Machine-learning estimates, not calculations

Formula  Theory  Remark  Work of separation [J/m²]
R3m NiS(11-20) on P6/mmm ThIr5(10-10)  estimated r2SCAN+rVV10  -  3.05
Pm-3m TiIr3(111) on P63/mmc Ta2AlC(0001)  estimated r2SCAN+rVV10  -  6.12
SiTe₂(011̄1) deposited on Bi₂Te₃(0001)  estimated r2SCAN+rVV10  this method failed a lab check: work of separation  0.18
Fe(110) deposited on PdCu₃(110)  estimated r2SCAN+rVV10  -  3.4